Approximate values from a learned model for possibly hypothetical materials (not calculations):

formula; space group; method; Debye temperature θD [K]
ZrAlZnNi; P4/mmm; ML-r²SCAN; 401